We used a machine-learned model to estimate what the named method would give for every value below; these are not calculations or measurements. Some random noise has been added.

If ML-DFT-HSE06 is used for a nearest-neighbor Pd_i–V_Ge pair in zinc blende Si0.5Ge0.5 (F-43m, long-range-ordered alloy), the resulting E_bind (energy cost of separating the pair) for neutral pair from neutral constituents is 3.4 eV.
Density functional theory with ML-DFT-r2SCAN puts the bulk-to-interface transfer energy (dopant energy at the best interface site minus that in the semiconductor) for a single W interstitial at the junction of Mo3Ge and SiGe (110) (remark: an idealized interface) at -2.94 eV.
For Rh (111)/Ni2B (101) with F at a dose of 2.4e14 cm^-2 between film and substrate (remark: not checked against measurements), the relaxed work of separation (impurity left on the energetically preferred surface) expected from ML-DFT-r2SCAN is 2.88 J/m².
According to ML-r2SCAN+rVV10, the work of separation after relaxation for RuAl (110) deposited over S at an areal density of 2.9 nm^-2 on TaB (111) (remark: this method has passed no lab check, and failed one on pairs that react) equals about 2.48 J/m².
Using ML-r2SCAN+rVV10, we find that the relaxed work of separation (impurity left on the energetically preferred surface) for LaOCl (001) covered first with an amount of B equivalent to 0.78 ML and then with Nb (110) (remark: this method failed a lab check: a work of adhesion's change between two substrates) is 0.9 J/m².
Estimated complex binding energy for neutral defects (energy released on pairing) for the complex formed by a substitutional La atom and a substitutional Na atom in diamond-cubic germanium (ML-DFT-HSE06): about 2.9 eV.
For Cu (111) on Y2O3 (110) with a sheet density of 6.3e14 B atoms per cm² between them (remark: this method failed a lab check: a work of adhesion's change between two substrates), ML-r2SCAN+rVV10 gives the separation energy per unit area (after relaxation, impurity kept on the side that minimizes the energy) as about 2.3 J/m².
Evaluating the pairing energy for neutral pair from neutral constituents (energy cost of separating the pair) for a Sc atom occupying a Sn lattice site paired with interstitial Cl (Sc_Sn–Clᵢ) in rutile SnO₂ with ML-DFT-HSE06 gives 1.41 eV.
What does ML-r2SCAN+rVV10 give for the work of separation of CuAu (101) deposited over 7.2 atoms/nm² of H on NaF (001) (remark: this method failed a lab check: a work of adhesion's change between two substrates)? 0.2 J/m².
For reference, the ML-DFT-HSE06 binding energy (positive if they attract) (between neutral defects) for Cu on Zr's site next to Ru on Si's site in ZrSiO4 (I41/amd) is 2.23 eV.
Modelling a vacancy of Zr next to Re on Zr's site in HfZrO4 (Pc, an ordered alloy) with ML-DFT-HSE06, one finds that the binding energy Eb (neutral defects, energy released on pairing) is 3.1 eV.
Turning to Hf at an interstitial site attached to a vacant site bordered by four B in substitutional positions in Si (remark: all defects neutral), the ML-DFT-HSE06 interstitial-to-cluster binding energy amounts to 4.9 eV.
The ML-DFT-r2SCAN functional places the interfacial dopant segregation energy for substitutional Te on the Si site sitting between the ZrVSi (relaxed from COD 9008332) film and the Si (110) surface (remark: an idealized interface) at about -2.5 eV.
